LaYGa₆ [P6̄m2, no. 187]; ML-r2SCAN meta-GGA; elastic shear modulus: 41 GPa
GdCrSi₂Ni₂W₄ [Amm2, no. 38]; ML-DFT (PBEsol); elastic shear modulus: 111 GPa